Surrogate-model predictions for real and hypothetical materials (not first-principles results):

With ML-DFT (r2SCAN), we obtain for BaTe7Y4 (Cm) a hole polaron binding of 27.1 meV.

Calculations on Ba3Ca10S16Sn3 (R-3c) with ML-r²SCAN+rVV10 and r²SCAN yield a hole polaron binding of 92 meV.

With ML-r²SCAN+rVV10 and r²SCAN, we obtain for Mg5S4Se2TeTl2 (C2/c) a hole polaron binding of 64 meV.

Calculations on GeO3Rb2 (C2/m) with ML-r²SCAN+rVV10 and r²SCAN yield a hole polaron binding of 341 meV.

With ML-r²SCAN+rVV10 and r²SCAN, we obtain for Ag2OS3SnZn (Cm) a hole polaron binding of 38 meV.

Calculations on MgO16ScTaV5 (I-42m) with ML-r²SCAN+U+rVV10 and r²SCAN+U yield a hole polaron binding of 272 meV.

With ML-r²SCAN+rVV10 and r²SCAN, we obtain for Ag2BaS3SnTe (Cm) a hole polaron binding of 27.4 meV.

Calculations on Ge2Te5Zn3 (Cm) with ML-r²SCAN+rVV10 and r²SCAN yield a hole polaron binding of 8.8 meV.

Calculations on CdSe (P6_422) with ML-r²SCAN+rVV10 and r²SCAN yield a hole polaron binding of 26.0 meV.

With ML-DFT (r2SCAN), we obtain for CaGa2Se4 (Fddd) a hole polaron binding of 40 meV.

Calculations on GaO4V (C2/m) with ML-DFT (r2SCAN) yield a hole polaron binding of 327 meV.

Calculations on BaO5Sr2Ti (Immm) with ML-DFT (r2SCAN) yield a hole polaron binding of 293 meV.